Rough figures, taken from calculations and perturbed at random.

The approximate HSE06 number for the pairing energy (energy released on pairing) for Ag(Zn)⁰ + N(O)³⁺ → (Ag(Zn)-N(O))³⁺ of a defect pair of an Ag-for-Zn substitution and a N-for-O substitution (AgZn–NO) in zincite (ZnO) (remark: the host may rearrange around N_O(+3)) is about 1.7 eV.
The entry for diffusion of the Au(Ir)-V(Ir) complex in fcc Ir (Fm-3m) records the approximate r2SCAN energy required to form a vacancy as about 1.73 eV.
We report the approximate r2SCAN (VASP, relaxed, k points: 3) dopant segregation energy referenced to the bulk for interstitial sulfur occupying a film void with 1 Ti, 3 Ge and 3 Si neighbours (site 1) in wide model 3 of the amorphous Ti0.50(Si,Ge)0.50-on-Si0.5Ge0.5 contact as about -2.11 eV.
The approximate r2SCAN migration energy along [1 0 0] for interstitial Mn (Mn(i)) diffusion in ordered ferroelectric HfZrO4 (Pc, +3 charge state, unpaired electrons: 4) is about 2.5 eV.
In approximate r2SCAN, the free energy of grain boundary segregation associated with N solute in Rh at 650 K is -0.83 eV.
For a defect pair of an In-for-Cd substitution and an In-for-Cd substitution (InCd–InCd) in zinc-blende CdTe, approximate r2SCAN gives the metastable (2+/+) thermodynamic transition level above the valence band edge as about 1.02 eV.
Method: approximate r2SCAN with HSE06 band edges; property: EF − Ev at the interface; structure: NbB on top of InAlP2 (001) (remark: this method failed its lab check); value: about 1.19 eV.
Approximate r2SCAN | diffusion of the Ga(Zr)-V(Zr) complex in monoclinic ZrO2 (P21/c, -5 charge state) (remark: The guest and the vacancy have formal charges of one sign, so they may repel, and be kept together only by the definition) | migration energy along [0 1 0] | 2.8 eV
[approximate r2SCAN] The energy required to form a vacancy for diffusion of the Ge(Cu)-V(Cu) complex in fcc Cu (Fm-3m) is 1.2 eV.
Turning to MoSeS on MoSSe, the approximate r2SCAN+rVV10 with HSE06 band edges conduction band offset (MoSeS relative to MoSSe) amounts to -0.98 eV.
In this work, the valence band offset (AgInSe2 relative to HgCdTe2) for I-42d AgInSe2(101) on P-4m2 HgCdTe2(100) [zincblende (110)] at the approximate r2SCAN+rVV10 with HSE06 band edges level is -0.6 eV.
